Surrogate-model predictions

4H-SiC, Cl_Si-H_i associate
functional: ML-predicted hybrid DFT (HSE06)
binding energy (positive if they attract) (Fermi level at the valence band's top): -0.59 eV

CdTe (F-43m, #216), interstitial He (He_i) diffusion, zinc-blende, net charge 0
functional: ML-estimated DFT (r2SCAN)
migration barrier: 0.56 eV

GaAs (F-43m, #216), vacancy-mediated F diffusion on the As sublattice, zinc-blende, triply positive
functional: estimated DFT (r2SCAN)
migration barrier: 2.27 eV

LiTaO3 (R3c, #161), interstitial Pt (Pt_i) diffusion, rhombohedral, net charge +4
functional: ML-hybrid DFT (HSE06)
migration barrier: 3.46 eV

ordered Hf0.5Zr0.5O2 (Pc, #7), Be_Zr-Sr_Zr associate, long-range-ordered alloy
functional: ML-predicted hybrid DFT (HSE06)
binding energy (positive if they attract) (Be_Zr(0) + Sr_Zr(0) → Be_Zr–Sr_Zr(0)): 2.01 eV

TaC (Fm-3m), Ni migration by the vacancy mechanism, rock-salt, on C's site, paired with a vacancy of C
functional: ML-DFT (r2SCAN)
migration barrier: 4.12 eV

TiO2 (P42/mnm), As migration by the interstitial mechanism, rutile, charge -1
functional: ML-DFT (r2SCAN)
migration barrier: 1.04 eV

bixbyite In2O3 (Ia-3), Sr on In's site next to W on In's site
functional: estimated hybrid DFT (HSE06)
binding energy (positive if they attract) (Fermi level at the conduction band's bottom): 1.32 eV

2H-MoS2, Al_Mo-Nb_Mo associate
functional: ML-hybrid DFT (HSE06)
remark: shallow levels aren't counted
transition level above valence band (-2/-3): 0.94 eV

wurtzite GaN (P63mc), As on Ga's site next to B on Ga's site
functional: ML-predicted hybrid DFT (HSE06)
binding energy (positive if they attract) (As_Ga(+2) + B_Ga(0) → As_Ga–B_Ga(+2)): 0.21 eV

ZrSiO4 (I4_1/amd, #141), Al_Si-Sr_Zr associate
functional: ML-predicted hybrid DFT (HSE06)
binding energy (positive if they attract) (Al_Si(-1) + Sr_Zr(-1) → Al_Si–Sr_Zr(-2)): -0.09 eV

rutile SnO2 (P4_2/mnm, #136), La_Sn-Sn_i associate
functional: ML-estimated hybrid DFT (HSE06)
binding energy (positive if they attract) (La_Sn(-1) + Sn_i(+2) → La_Sn–Sn_i(+1)): 1.4 eV

zinc-blende GaP (F-43m), In on Ga's site next to N on P's site
functional: ML-hybrid DFT (HSE06)
binding energy (positive if they attract) (between neutral defects): 0.25 eV

diamond-cubic Ge, Ag_Ge-S_Ge associate
functional: ML-predicted hybrid DFT (HSE06)
remark: shallow levels aren't counted
transition level above valence band (+1/0): 0.15 eV

Si2N2O (Cmc21), Ag on Si's site next to P on Si's site
functional: ML-hybrid DFT (HSE06)
remark: shallow levels aren't counted
transition level above valence band (-2/-4): 6.19 eV

zincblende InP, Fe_In-Fe_In associate
functional: ML-estimated hybrid DFT (HSE06)
binding energy (positive if they attract) (Fe_In(0) + Fe_In(0) + h⁺ → Fe_In–Fe_In(+1)): 0.2 eV

GeO2 (P3_121, #152), interstitial Lu (Lu_i) diffusion, α-quartz, triply positive
functional: surrogate hybrid DFT (HSE06)
migration barrier: 0.7 eV

corundum (Al2O3), La_Al-Cu_i associate
functional: ML-predicted hybrid DFT (HSE06)
binding energy (positive if they attract) (Fermi level at mid-gap): 0.31 eV

CaF2 (Fm-3m, #225), La_Ca-S_F associate
functional: ML-predicted hybrid DFT (HSE06)
binding energy (positive if they attract) (La_Ca(+1) + S_F(+4) → La_Ca–S_F(+5)): -1.39 eV

InGaZnO4 (P2/m, #10), P_In-W_In associate, long-range-ordered alloy
functional: estimated hybrid DFT (HSE06)
remark: shallow levels aren't counted
transition level above valence band (+3/+2): 2.47 eV

2H-AlN, As_N-C_N associate
functional: ML-hybrid DFT (HSE06)
binding energy (positive if they attract) (Fermi level at the conduction band's bottom): 0.11 eV

ZnTe (F-43m, #216), interstitial Co (Co_i) diffusion, zinc-blende, doubly positive
functional: surrogate DFT (r2SCAN)
migration barrier: 0.39 eV

o-HfO2 (Pca2_1, #29), Ti_Hf-H_i associate
functional: estimated hybrid DFT (HSE06)
remark: shallow levels aren't counted
transition level above valence band (0/-2): 4.29 eV

Pt (Fm-3m, #225), vacancy-mediated La diffusion on the Pt sublattice, fcc
functional: ML-estimated DFT (r2SCAN)
migration barrier: 2.05 eV